Neural-network predictions for real and hypothetical materials

At the ML model of a dielectric-dependent hybrid + spin-orbit coupling level, β-AlIn0.5Ga0.5O3/β-Al0.75In0.5Ga0.75O3 on β-In0.5Ga1.5O3(001) (remark: this method failed a lab check) shows a valence-band edge of β-AlIn0.5Ga0.5O3 above that of β-Al0.75In0.5Ga0.75O3 of -0.08 eV. At the ML model of a dielectric-dependent hybrid + spin-orbit coupling level, the interface of Sr0.5Pb0.5Sn0.5Ti0.5O3 with lanthanum yttrium oxide, coherently strained to (001)-oriented La0.5Y0.5ScO3 (remark: this method failed a lab check) shows a valence-band edge of Sr0.5Pb0.5Sn0.5Ti0.5O3 above that of LaYO3 of 0.64 eV. At the ML model of a dielectric-dependent hybrid + spin-orbit coupling level, the interface of silver tantalate with sodium niobate, coherently strained to (001)-oriented La0.5Bi0.5Al0.5Sc0.5O3 (remark: this method failed a lab check) shows a valence-band edge of AgTaO3 above that of NaNbO3 of 0.78 eV. According to an ML model of a dielectric-dependent hybrid + spin-orbit coupling, β-Al0.5In0.5GaO3/β-Al0.25In0.5Ga1.25O3 on β-AlIn0.5Ga0.5O3(001) (remark: this method failed a lab check) has a valence-band edge of β-Al0.5In0.5GaO3 above that of β-Al0.25In0.5Ga1.25O3 of 0.04 eV. According to an ML model of a dielectric-dependent hybrid + spin-orbit coupling, the interface of lead hafnate with SrZr0.25Ti0.75O3, coherently strained to (001)-oriented SrZr0.25Ti0.75O3 (remark: this method failed a lab check) has a valence-band edge of PbHfO3 above that of SrZr0.25Ti0.75O3 of 0.83 eV. According to an ML model of a dielectric-dependent hybrid + spin-orbit coupling, Y0.5Bi0.5ScO3/Ba0.5Pb0.5TiO3 on NaTaO3(001) (remark: this method failed a lab check) has a valence-band edge of Y0.5Bi0.5ScO3 above that of Ba0.5Pb0.5TiO3 of 0.06 eV. At the ML model of a dielectric-dependent hybrid + spin-orbit coupling level, PbHfO3/SrHfO3 on NdScO3(001) (remark: this method failed a lab check) shows a valence-band edge of PbHfO3 above that of SrHfO3 of 1.30 eV. According to an ML model of a dielectric-dependent hybrid + spin-orbit coupling, the interface of PbZr0.25Ti0.75O3 with Sr0.5Pb0.5TiO3, coherently strained to (001)-oriented GdScO3 (remark: this method failed a lab check) has a valence-band edge of PbZr0.25Ti0.75O3 above that of Sr0.5Pb0.5TiO3 of -0.03 eV. At the ML model of a dielectric-dependent hybrid + spin-orbit coupling level, the interface of Ba0.5Pb0.5TiO3 with PbZr0.5Hf0.5O3, coherently strained to (001)-oriented KTa0.5Nb0.5O3 (remark: this method failed a lab check) shows a valence-band edge of Ba0.5Pb0.5TiO3 above that of PbZr0.5Hf0.5O3 of 0.05 eV. At the ML model of a dielectric-dependent hybrid + spin-orbit coupling level, the interface of LaAl0.25Sc0.75O3 with lead titanate, coherently strained to (001)-oriented BaHf0.25Sn0.75O3 (remark: this method failed a lab check) shows a valence-band edge of LaAl0.25Sc0.75O3 above that of PbTiO3 of -1.00 eV. According to an ML model of a dielectric-dependent hybrid + spin-orbit coupling, the interface of Ba0.5Pb0.5TiO3 with PbZr0.25Ti0.75O3, coherently strained to (001)-oriented LaScO3 (remark: this method failed a lab check) has a valence-band edge of Ba0.5Pb0.5TiO3 above that of PbZr0.25Ti0.75O3 of -0.18 eV. At the ML model of a dielectric-dependent hybrid + spin-orbit coupling level, the interface of calcium stannate with SrHf0.75Sn0.25O3, coherently strained to (001)-oriented BiScO3 (remark: this method failed a lab check) shows a valence-band edge of CaSnO3 above that of SrHf0.75Sn0.25O3 of -0.10 eV. According to an ML model of a dielectric-dependent hybrid + spin-orbit coupling, the interface of Sr0.5Pb0.5Hf0.25Ti0.75O3 with Sr0.5Pb0.5TiO3, coherently strained to (001)-oriented Sr0.5Pb0.5ZrO3 (remark: this method failed a lab check) has a valence-band edge of Sr0.5Pb0.5Hf0.25Ti0.75O3 above that of Sr0.5Pb0.5TiO3 of -0.07 eV. At the ML model of a dielectric-dependent hybrid + spin-orbit coupling level, the interface of β-Al1.25In0.25Ga0.5O3 with β-(Al0.625Ga0.375)2O3, coherently strained to (−201)-oriented β-AlIn0.25Ga0.75O3 (remark: this method failed a lab check) shows a valence-band edge of β-Al1.25In0.25Ga0.5O3 above that of β-Al1.25Ga0.75O3 of 0.19 eV. At the ML model of a dielectric-dependent hybrid + spin-orbit coupling level, the interface of β-Al0.75In0.5Ga0.75O3 with β-Al0.25In0.5Ga1.25O3, coherently strained to (−201)-oriented β-Al0.75In0.5Ga0.75O3 (remark: this method failed a lab check) shows a valence-band edge of β-Al0.75In0.5Ga0.75O3 above that of β-Al0.25In0.5Ga1.25O3 of -0.09 eV. At the ML model of a dielectric-dependent hybrid + spin-orbit coupling level, the interface of KTa0.75Sb0.25O3 with BiAl0.5Lu0.5O3, coherently strained to (001)-oriented BiScO3 (remark: this method failed a lab check) shows a valence-band edge of KTa0.75Sb0.25O3 above that of BiAl0.5Lu0.5O3 of -0.76 eV.